Estimates, from a fitted model

Likewise, IrNi3Sm4 possesses an ML-estimated Debye θ of 215 K.
At room temperature the ML-estimated Debye temperature of orthorhombic CrSe3Sm (Pnma) is approximately 211 K.